Machine-learning estimates (not simulated directly):

ZnNa2Ge2O6 [Fdd2], T = 300 K | ML-DFT (r2SCAN) | median phonon mean free path for heat conduction: 20.7 nm
ordered Ga0.5Al0.5Sb [R3m], T = 300 K | ML-r2SCAN+rVV10 | median phonon mean free path for heat conduction: 467 nm
MgB2GeN4 [I-42m], at 300 K | ML-DFT (r2SCAN) | median phonon mean free path for heat conduction: 130 nm
K12HfRu2O12 [P21/c], at 300 K | ML-DFT (r2SCAN) | median phonon mean free path for heat conduction: 14.8 nm
lithium oxychloride [Pm-3m], T = 300 K | ML-DFT (r2SCAN) | median phonon mean free path for heat conduction: 7.0 nm
Sr7NiMn2O12 [R32], at 300 K | ML-r2SCAN+U | median phonon mean free path for heat conduction: 31.8 nm
ZnKCl3 [Cmcm], T = 300 K | ML-DFT (r2SCAN) | median phonon mean free path for heat conduction: 4.5 nm
lithium yttrium molybdate [P-1], T = 300 K | ML-r2SCAN+U | median phonon mean free path for heat conduction: 5.8 nm
beta-zirconium nitride bromide, T = 300 K | ML-r2SCAN+rVV10 | median phonon mean free path for heat conduction: 49 nm
B2V2S7 [Pmn21], T = 300 K | ML-r2SCAN+U | median phonon mean free path for heat conduction: 65 nm
Mn7SrO8 [P21], T = 300 K | ML-DFT (r2SCAN) | median phonon mean free path for heat conduction: 17.5 nm
Ca2GaN5 [P42/mnm], T = 300 K | ML-r2SCAN+U | median phonon mean free path for heat conduction: 17.8 nm
TlSbP2S6 [P21], T = 300 K | ML-r2SCAN+rVV10 | median phonon mean free path for heat conduction: 25.1 nm
Sc2SiO5 [I41/amd], at 300 K | ML-DFT (r2SCAN) | median phonon mean free path for heat conduction: 26.7 nm
AlNiDy3S7 [P63], T = 300 K | ML-DFT (r2SCAN) | median phonon mean free path for heat conduction: 41 nm
lithium gadolinium tungstate [C2/c], T = 300 K | ML-DFT (r2SCAN) | median phonon mean free path for heat conduction: 11.1 nm
Cu2SiSe2O [Cmc21], T = 300 K | ML-DFT (r2SCAN) | median phonon mean free path for heat conduction: 48 nm
SrCaZnAsP [Cmc21], at 300 K | ML-DFT (r2SCAN) | median phonon mean free path for heat conduction: 24.4 nm
Rb2AcF5 [Cmcm], at 300 K | ML-DFT (r2SCAN) | median phonon mean free path for heat conduction: 9.4 nm
indium fluoride [R-3c], T = 300 K | ML-DFT (r2SCAN) | median phonon mean free path for heat conduction: 12.5 nm
Na2LiTaNb2O6 [R3m], at 300 K | ML-DFT (r2SCAN) | median phonon mean free path for heat conduction: 30.4 nm
SnMg4As2Se3 [I-4m2], T = 300 K | ML-DFT (r2SCAN) | median phonon mean free path for heat conduction: 93 nm
RbTbSiS4 [P212121], at 300 K | ML-r2SCAN+rVV10 | median phonon mean free path for heat conduction: 15.1 nm
HfLuAgS4 [P21], T = 300 K | ML-DFT (r2SCAN) | median phonon mean free path for heat conduction: 19.9 nm
Mn5SnP6O24 [P1], T = 300 K | ML-r2SCAN+U | median phonon mean free path for heat conduction: 10.3 nm
Y12SrRa2As6S12 [P21/m], T = 300 K | ML-r2SCAN+rVV10 | median phonon mean free path for heat conduction: 27.5 nm
SrMo2O2(Bi2O7)2 [P21/c], at 300 K | ML-r2SCAN+U | median phonon mean free path for heat conduction: 6.4 nm
Hg3Cs2Ge2Se8 [P-1], T = 300 K | ML-r2SCAN+rVV10 | median phonon mean free path for heat conduction: 11.4 nm
Sc3Sb2O8 [P-1], T = 300 K | ML-DFT (r2SCAN) | median phonon mean free path for heat conduction: 49 nm
ZnK2Ge2O6 [Pnnm], T = 300 K | ML-DFT (r2SCAN) | median phonon mean free path for heat conduction: 4.6 nm
GaCsPH [P3m1], T = 300 K | ML-DFT (r2SCAN) | median phonon mean free path for heat conduction: 24.6 nm
YMgO3 [P63cm], at 300 K | ML-r2SCAN+U | median phonon mean free path for heat conduction: 57 nm